Machine-learning estimates, not calculations

When diffusion of interstitial boron in lithium tantalate (R3c) (rhombohedral, q=+1) is calculated with ML-predicted r2SCAN meta-GGA, the migration barrier is 1.25 eV.

We ran ML-predicted HSE06 hybrid DFT on Fe migration by the interstitial mechanism in YOF (R-3m) (rhombohedral, charge +3) and found that its migration barrier is 2.22 eV.

We ran ML-HSE06 hybrid DFT on diffusion of interstitial arsenic in gallium phosphide (F-43m) (zinc-blende, q=+3) and found that its migration barrier is 1.62 eV.

We ran ML-predicted HSE06 hybrid DFT on Sr migration by the vacancy mechanism in SiC (P63mc) (4H, on C's site, paired with a vacancy of C, charge +2) and found that its migration barrier is 5.02 eV.